Estimated by a model fitted to DFT

- Ta2Se(001) [P4/nmm] grown on Zr2InN(0001) [P63/mmc]: estimated r2SCAN+rVV10 work of separation 2 J/m²
- FePt(001) [P4/mmm] grown on Pd20Te7(11-20) [R-3]: estimated r2SCAN+rVV10 work of separation 3.4 J/m²
- SiGe(110) [F-43m] grown on LaOCl(001) [P4/nmm]: estimated r2SCAN+rVV10 work of separation 0.2 J/m²
- Fe2B(211) [I4/mcm] grown on LaMg3(100) [Fm-3m]: estimated r2SCAN+rVV10 work of separation 2.5 J/m²
- Pm-3m SrMg(100) on Im-3m Li(111): estimated r2SCAN+rVV10 work of separation 1.2 J/m²
- Fm-3m Co2MnGe(100) on Fm-3m TiN(100): estimated r2SCAN+rVV10 work of separation 3.2 J/m²
- Ca(111) [Fm-3m] grown on NbAs(001) [I41md]: estimated r2SCAN+rVV10 work of separation 2.4 J/m²
- Pm-3m LaPb3(100) on Ia-3 AgSbF6(100): estimated r2SCAN+rVV10 (remark: this method failed a lab check: work of separation) work of separation 2.7 J/m²
- Sn(101) [I41/amd] grown on VTc(110) [Pm-3m]: estimated r2SCAN+rVV10 work of separation 3.1 J/m²
- TmTl(110) [Pm-3m] grown on YIr2(100) [Fd-3m]: estimated r2SCAN+rVV10 work of separation 3.2 J/m²
- Ag(110) [Fm-3m] grown on LiCoO2(10-14) [R-3m]: estimated r2SCAN+rVV10 (remark: this method failed a lab check: work of separation) work of separation 1.2 J/m²
- film of Sr(001) on O-terminated PdCoO2(0001) (delafossite structure): estimated r2SCAN+rVV10 (remark: this method has passed no lab check, and failed one on pairs that react) work of separation 4.5 J/m²
- Fd-3m LiZn(110) on I-42d CuAlTe2(103): estimated r2SCAN+rVV10 (remark: this method failed a lab check: work of separation) work of separation 1.3 J/m²
- SrMg(100) [Pm-3m] grown on ZrCoBi(110) [F-43m]: estimated r2SCAN+rVV10 (remark: this method failed a lab check: work of separation) work of separation 2 J/m²
- MgPdF6(01-12) [R-3] grown on Mg2SiO4(010) [Pnma]: estimated r2SCAN+rVV10 work of separation 1.5 J/m²
- ThIr5(0001) [P6/mmm] grown on IrO2(100) [P42/mnm]: estimated r2SCAN+rVV10 work of separation 3.7 J/m²
- film of Sr(001) on GaPO4(01−12) (berlinite structure): estimated r2SCAN+rVV10 (remark: this method failed a lab check: a work of adhesion's change between two substrates) work of separation 2.2 J/m²
- Li(100) [Im-3m] grown on Ca3BiN(100) [Pm-3m]: estimated r2SCAN+rVV10 (remark: this method failed a lab check: work of separation) work of separation 1.1 J/m²
- Pd3B(001) [Pnma] grown on LaRhO3(001) [Pnma]: estimated r2SCAN+rVV10 (remark: this method failed a lab check: work of separation) work of separation 2.4 J/m²
- BiOF(001) [P4/nmm] grown on Gd3NbO7(010) [Cmcm]: estimated r2SCAN+rVV10 work of separation 1.2 J/m²
- film of W(110) on B-terminated MgB2(0001) (aluminium diboride structure): estimated r2SCAN+rVV10 (remark: this method has passed no lab check, and failed one on pairs that react) work of separation 6.5 J/m²
- CoSn2(110) [I4/mcm] grown on Au(100) [Fm-3m]: estimated r2SCAN+rVV10 work of separation 2 J/m²
- Fm-3m Ag(100) on Pnma Sr3GeO(010): estimated r2SCAN+rVV10 (remark: this method failed a lab check: work of separation) work of separation 0.9 J/m²
- KZnF3(100) [Pm-3m] grown on C(100) [Fd-3m]: estimated r2SCAN+rVV10 work of separation 0.9 J/m²